These calculated values have been blurred a little, so none is exact

crystal  space group  case  functional  remark  result
wurtzite GaN  P63mc  C on N's site next to S on N's site  approximate HSE06  -  binding energy in the neutral charge state 2.84 eV
monoclinic HfO2  -  silicon on the hafnium site beside niobium replacing a hafnium atom  approximate HSE06  some electrons of Si_Hf(-2) may be the host's own  defect-pair binding energy for Nb_Hf(-1) + Si_Hf(-2) → Nb_Hf–Si_Hf(-3) -0.01 eV